Q: What does ML-r2SCAN+rVV10 give for monolayer Sb2Te3 on CuZn(110)?
A: The work per unit area to rigidly separate the interface is 0.8 J m-2.

Task: estimate the ML-r2SCAN+rVV10 result for a TiSe2 contact to MoTe2 monolayer.
Answer: work per unit area to rigidly separate the interface 0.3 J m-2

Q: What does ML-r2SCAN+rVV10 give for monolayer HfS2 on PtTe?
A: The work per unit area to rigidly separate the interface is 0.3 J m-2.

Q: What does ML-r2SCAN+rVV10 give for monolayer BiOBr on Nb(100)?
A: The work per unit area to rigidly separate the interface is 0.9 J m-2.

Task: estimate the ML-r2SCAN+rVV10 result for an In (001) contact to WSe2 monolayer.
Answer: work per unit area to rigidly separate the interface 0.4 J m-2

Q: What does ML-r2SCAN+rVV10 give for a ZrSiSe contact to WSi2N4 monolayer?
A: The work per unit area to rigidly separate the interface is 0.3 J m-2.

Task: estimate the ML-r2SCAN+rVV10 result for monolayer α-In2Se3 (tetrahedral In down) on NbS2.
Answer: work per unit area to rigidly separate the interface 0.3 J m-2

Q: What does ML-r2SCAN+rVV10 give for a CoSi2 (110) contact to ZrS2 monolayer?
A: The work per unit area to rigidly separate the interface is 0.8 J m-2.

Task: estimate the ML-r2SCAN+rVV10 result for a NiAl (110) contact to PtS2 monolayer.
Answer: work per unit area to rigidly separate the interface 1.4 J m-2

Task: estimate the ML-r2SCAN+rVV10 result for a Cd (10-10) contact to GeSe monolayer.
Answer: work per unit area to rigidly separate the interface 0.5 J m-2

Task: estimate the ML-r2SCAN+rVV10 result for a PdBi2 contact to PbI2 monolayer.
Answer: work per unit area to rigidly separate the interface 0.2 J m-2

Q: What does ML-r2SCAN+rVV10 give for monolayer MoSSe (Se side down) on Ca2N?
A: The work per unit area to rigidly separate the interface is 1.2 J m-2.

Q: What does ML-r2SCAN+rVV10 give for a Rh (111) contact to WSi2N4 monolayer?
A: The work per unit area to rigidly separate the interface is 0.5 J m-2.

Q: What does ML-r2SCAN+rVV10 give for monolayer SnSe on Sn(100)?
A: The work per unit area to rigidly separate the interface is 0.6 J m-2.

Q: What does ML-r2SCAN+rVV10 give for a RhTe2 contact to SnS2 monolayer?
A: The work per unit area to rigidly separate the interface is 0.3 J m-2.

Q: What does ML-r2SCAN+rVV10 give for a Pd (100) contact to MoSi2N4 monolayer?
A: The work per unit area to rigidly separate the interface is 0.7 J m-2.

Task: estimate the ML-r2SCAN+rVV10 result for monolayer BiOCl on Cr(110).
Answer: work per unit area to rigidly separate the interface 1.5 J m-2

Q: What does ML-r2SCAN+rVV10 give for a PtTe2 contact to HfS2 monolayer?
A: The work per unit area to rigidly separate the interface is 0.3 J m-2.

Q: What does ML-r2SCAN+rVV10 give for monolayer GaS on AuIn2(111)?
A: The work per unit area to rigidly separate the interface is 0.3 J m-2.

Task: estimate the ML-r2SCAN+rVV10 result for a ZrTe2 contact to ZrNCl monolayer.
Answer: work per unit area to rigidly separate the interface 0.2 J m-2

Q: What does ML-r2SCAN+rVV10 give for an Al (111) contact to PtS2 monolayer?
A: The work per unit area to rigidly separate the interface is 0.8 J m-2.

Task: estimate the ML-r2SCAN+rVV10 result for monolayer GaTe on Co(10-10).
Answer: work per unit area to rigidly separate the interface 1.0 J m-2

Q: What does ML-r2SCAN+rVV10 give for a Ru (10-11) contact to WSSe monolayer (S side down)?
A: The work per unit area to rigidly separate the interface is 1.6 J m-2.

Q: What does ML-r2SCAN+rVV10 give for a Cu (100) contact to SnO monolayer?
A: The work per unit area to rigidly separate the interface is 1.2 J m-2.

Task: estimate the ML-r2SCAN+rVV10 result for a Pt (110) contact to MoSi2N4 monolayer.
Answer: work per unit area to rigidly separate the interface 0.7 J m-2

Q: What does ML-r2SCAN+rVV10 give for a 1T-TaS2 contact to SnS monolayer?
A: The work per unit area to rigidly separate the interface is 0.4 J m-2.

Task: estimate the ML-r2SCAN+rVV10 result for a Pd (110) contact to PdSe2 monolayer.
Answer: work per unit area to rigidly separate the interface 1.9 J m-2

Task: estimate the ML-r2SCAN+rVV10 result for a Mo (110) contact to SnSe monolayer.
Answer: work per unit area to rigidly separate the interface 3.8 J m-2

Task: estimate the ML-r2SCAN+rVV10 result for a PtTe contact to BiOBr monolayer.
Answer: work per unit area to rigidly separate the interface 0.2 J m-2

Q: What does ML-r2SCAN+rVV10 give for a CoSi2 (110) contact to GaS monolayer?
A: The work per unit area to rigidly separate the interface is 0.4 J m-2.

Q: What does ML-r2SCAN+rVV10 give for a Pd (111) contact to ZrSe3 monolayer?
A: The work per unit area to rigidly separate the interface is 1.8 J m-2.

Task: estimate the ML-r2SCAN+rVV10 result for monolayer SnS2 on Os(0001).
Answer: work per unit area to rigidly separate the interface 5.9 J m-2